Estimates, from a fitted model

# ML-estimated band gap [eV]; ML-estimated thermal conductivity [W/(m K)]
Ni2AlClO3: 3.6, 6.1
Li6CrSbS7: 1.6, 1.2
Ba0.8Cd0.2YAgTe3: 1.4, 0.73
CdSbO3: 2.7, 2.5
Tl2.94Ag0.06BiBr6 (P42/m, #84): 2.5, 0.28
FLi0.43Na0.57: 11.5, 7.4
ScSmS3: 2.0, 1.5
Ca0.92Sr0.08S: 4.4, 8
AlAs0.04P0.96S4: 3.4, 2.9
Sr3Sn0.3In2.7Se8: 2.2, 0.70
SrLa1.5Sc0.5Se4: 1.8, 1.0
ZnGa2S3.43Te0.57 (I-42m): 3.0, 3.3
Ba3Ta0.08Sb1.92Se7: 1.3, 0.57
YTeBO2: 2.8, 4.4
AgAuI4: 0.9, 0.51
Mg13Si10H12O34F10 (R-3, #148): 8.1, 4.1